Properties predicted by machine learning for materials that may not exist (not first-principles results):

compound & symmetry & system & method & remark & transition level above valence band (+1/0) [eV] \\
\hline
spinel MgSe$_{4}$Tm$_{2}$ & - & point defect $\mathrm{F_{Se}}$ & ML-r2SCAN+rVV10 with HSE06 band edges & further charges may be stable; 4f levels left out & 2.2 \\
BaCuS$_{3}$Y & #63 & point defect $\mathrm{V_{S}}$ & ML-r2SCAN with HSE06 band edges & further charges may be stable & 1.6 \\
ordered Si$_{0.5}$Ge$_{0.5}$B$_{4}$O$_{8}$ & #31 & point defect $\mathrm{Al_{Si}}$ & ML-r2SCAN with HSE06 band edges & further charges may be stable & 0.6 \\
antifluorite dimagnesium carbide & - & point defect $\mathrm{H_{i}}$ & ML-r2SCAN with HSE06 band edges & further charges may be stable & 1.3 \\